Q: What does ML-r²SCAN+rVV10 give for a-BiAsSeS (atomic ratio Bi:As:Se:S = 10:13:56:21) (remark: a learned potential made the glass)?
A: The E is 15 GPa.

Q: What does ML-HSE06 on a learned potential's paths give for oxygen vacancy hopping in BaRuO3 (Pm-3m) (ion charge: -2, path: the easiest)?
A: The activation barrier for hopping is 1.7 eV.

Q: What does ML-r²SCAN give for Cs3Li2CuSeS2 (P2_1/m)?
A: The shear modulus G is 11 GPa.

Q: What does ML-r²SCAN+rVV10 give for amorphous Hf77Ni19Si4 oxynitride with 18% N (remark: a learned potential made the glass)?
A: The volumetric mass density is 9.1 g/cc.

Q: What does ML-r²SCAN give for a-Si–Ti–O (22 at.% Si, 11.3 at.% Ti and 66.7 at.% O) (remark: a learned potential made the glass)?
A: The static dielectric constant is 6.6.

Task: estimate the ML-r²SCAN with HSE06 band edges result for VH2 on N-terminated diamond(110) (remark: this method failed a lab check).
Answer: n-type barrier height 2.3 eV

Task: estimate the ML-r²SCAN+rVV10 with HSE06 band edges result for F-43m AlSb(110) on R3c BaB2O4(11-20).
Answer: VBM of AlSb relative to BaB2O4 4.0 eV

Q: What does ML-r²SCAN give for the (100) surface of SiB4O8 (C2) (from the bulk band edges)?
A: The valence band maximum below the vacuum level is 9.9 eV.